Rough figures, taken from calculations and perturbed at random

According to approximate HSE06, the Mg_Al-V_Al complex in α-Al2O3 (remark: Mg_Al–v_Al can rearrange into a lower defect; v_Al can rearrange into a lower defect) has a binding energy (positive if they attract) (Mg_Al(-1) + v_Al(0) → Mg_Al–v_Al(-1)) of 0.51 eV. According to approximate HSE06, the Ti_Hf-V_O complex in ferroelectric orthorhombic HfO2 has a charge-conserving binding energy for Ti_Hf(-2) + v_O(0) → Ti_Hf–v_O(-2) of 0.11 eV.